Estimated by a model fitted to DFT

With surrogate r2SCAN+rVV10, we obtain for a film of Pd(111) [Fm-3m] on NbP(001) [I41md] a work of separation of 4.98 J/m^2.
Calculations on a film of Ru7B3(10-10) [P63mc] on AlF3(01-12) [R-3c] with surrogate r2SCAN+rVV10 (remark: this method failed a lab check: work of separation) yield a work of separation of 0.63 J/m^2.
With surrogate r2SCAN+rVV10, we obtain for a film of LaCd(100) [Pm-3m] on MgGeP2(110) [I-42d] (remark: this method failed a lab check: work of separation) a work of separation of 2.14 J/m^2.
With surrogate r2SCAN+rVV10, we obtain for a film of RuS2(100) [Pa-3] on NaErS2(10-14) [R-3m] a work of separation of 0.91 J/m^2.
Calculations on a film of BaPdS2(110) [Cmcm] on AlF3(01-12) [R-3c] with surrogate r2SCAN+rVV10 yield a work of separation of 0.33 J/m^2.
Calculations on W(110) on SnO(001) (litharge structure) with surrogate r2SCAN+rVV10 (remark: this method failed a lab check: a work of adhesion's change between two substrates) yield a work of separation of 1.71 J/m^2.
With surrogate r2SCAN+rVV10, we obtain for a film of ScSb(100) [Fm-3m] on Pa(110) [I4/mmm] a work of separation of 1.96 J/m^2.
With surrogate r2SCAN+rVV10, we obtain for a film of ZrTe3(001) [P21/m] on VIr3(100) [Pm-3m] a work of separation of 2.32 J/m^2.